ML-r2SCAN gives Mn4SiGa2 [#194] a modulus of rigidity (G) of 65 GPa.
ML-r2SCAN gives AlY4SbS9 [#41] a modulus of rigidity (G) of 30.1 GPa.